"NiCd$_{2}$Ti$_{2}$Sr$_{2}$O$_{2}$","ML-estimated bulk modulus","121 GPa"
Correction: the ML-estimated bulk modulus of SnSbF is 35 GPa.